Approximate values: calculated results with some random noise added.

Approximate r²SCAN+rVV10 with HSE06 band edges | I41/amd Mg2NF(001) on P4mm BaTiO3(100) | conduction offset (film less substrate) | about 1.8 eV
The predicted conduction offset (film less substrate) for Pna21 BiInO3(010) on Pbam PbZrO3(100), using approximate r²SCAN+rVV10 with HSE06 band edges, is about -0.93 eV.
In approximate r²SCAN+rVV10 with HSE06 band edges, the conduction offset (film less substrate) associated with PbSe(100) with an AlN(10-10) overlayer is about 3.34 eV.
For Fm-3m MnS(100) on Aea2 Si2CN4(100), the approximate r²SCAN+rVV10 with HSE06 band edges conduction offset (film less substrate) is about -1.56 eV.
For the conduction offset (film less substrate) for Ga4GeO8(20-1) with a La2GeI2(0001) overlayer, the approximate r²SCAN+rVV10 with HSE06 band edges value is about -0.05 eV.
Density functional theory with approximate r²SCAN+rVV10 with HSE06 band edges puts the conduction offset (film less substrate) for In2Si2O7(010) with a HfS2(0001) overlayer at -3.01 eV.
According to approximate r²SCAN+rVV10 with HSE06 band edges, the conduction offset (film less substrate) for Cmcm Ta3N5(001) on Cmce P(010) equals 0.3 eV.
For reference, the approximate r²SCAN+rVV10 with HSE06 band edges conduction offset (film less substrate) for MgF2(100) with a BaSi2O5(100) overlayer is about 1.36 eV.
This section concerns P63/mmc GaSe(0001) on R-3m RbHoSe2(0001) (remark: 4f levels left out), whose conduction offset (film less substrate) in approximate r²SCAN+rVV10 with HSE06 band edges is about -2.09 eV.
Going by approximate r²SCAN+rVV10 with HSE06 band edges, the conduction offset (film less substrate) for MoO3(100) with a ScNiSb(100) overlayer should be about 0.3 eV.
At the approximate r²SCAN+rVV10 with HSE06 band edges level, the conduction offset (film less substrate) for AlGaAs2(112) [zincblende (110)] with a KErTe2(10-14) overlayer (remark: 4f levels left out) is about -0.23 eV.
Based on approximate r²SCAN+rVV10 with HSE06 band edges, the conduction offset (film less substrate) for R-3m RbYS2(10-14) on P21/c La2SiO5(010) is estimated at about -1.1 eV.
